HfZrIr2Zn (R3m)
functional: ML-DFT (r2SCAN)
resistivity times mean free path: 16 ×10⁻¹⁶ Ω m²

Ba5Nb4GeO17 (Cmc2_1)
functional: ML-DFT (r2SCAN)
gap slope with pressure: 7 meV/GPa